Estimates, from a fitted model

ML-estimated formation enthalpy [eV/atom]:
BiSBr0.02Cl0.98 is -0.70
Na2Mn2S3O12 is -1.93
Er3Al is -0.28
Sm2MnTeO4 is -2.85
Ca3SnO2F6 is -3.49
Ni7Sr6H26 is -0.38
La3HfMgN5 is -1.65
Bi3Ca4 is -0.96
BaPd2Al9 is -0.47
V3P5 is -0.67
yttrium monocarbide (Pm-3m) is -0.51
TiAlCaO4F is -3.49
AlF2 is -3.18
Fe2SO6 is -1.61
Sc0.8Ti0.2Pd is -0.81
Fe5Ho3O12 (Ia-3d) is -2.59